Neural-network predictions for possibly hypothetical materials

the (100) SrSiN2 surface (P21/c, monoclinic) was studied in ML-r2SCAN meta-GGA, where its VBM depth below vacuum equals 2.19 eV.
Within ML-r2SCAN+rVV10, the (10-12) Sr3(BO3)P surface (P63/mmc, hexagonal) is found to have a VBM depth below vacuum of 2.22 eV.
Within ML-r2SCAN meta-GGA, the (01-12) Ca9Ge3O2 surface (P-3m1, trigonal) is found to have a VBM depth below vacuum of 1.93 eV.
Within ML-r2SCAN meta-GGA, the (011) Pr2HfO5 surface (Pnma, orthorhombic) (remark: 4f levels left out) is found to have a VBM depth below vacuum of 5.56 eV.
Within ML-r2SCAN meta-GGA, the (100) La2Ti3O9 surface (C2/c, monoclinic) is found to have a VBM depth below vacuum of 6.43 eV.
the (011) Na2CuCr2O8 surface (P-1, triclinic) was studied in ML-r2SCAN meta-GGA, where its VBM depth below vacuum equals 6.65 eV.
Within ML-r2SCAN+rVV10, the (331) barium selenide surface (Fm-3m, cubic) is found to have a VBM depth below vacuum of 4.34 eV.
The (001) surface of C10H16O4 (P-1) was studied in ML-DFT (PBEsol), where its VBM depth below vacuum equals 5.52 eV.
Within ML-r2SCAN+rVV10, the (0001) GeSi3C4 surface (P63mc, hexagonal) is found to have a VBM depth below vacuum of 5.24 eV.
Within ML-r2SCAN+rVV10, the (001) surface of Tl2NaPoSe2Cl (Amm2) is found to have a VBM depth below vacuum of 4.51 eV.
Within ML-r2SCAN meta-GGA, the (100) surface of SrZnCl2F2 (Cmc21) is found to have a VBM depth below vacuum of 7.66 eV.
Within ML-r2SCAN meta-GGA, the (10-1) CrMoN2 surface (P-1, triclinic) is found to have a VBM depth below vacuum of 3.64 eV.